## Ba1 La1 Pd1 in P4/nmm
ML-r2SCAN meta-GGA results
ħω_p: 3.0 eV

## B8 Hf5 Zn1 in R-3m
ML-r2SCAN meta-GGA results
ħω_p: 3.5 eV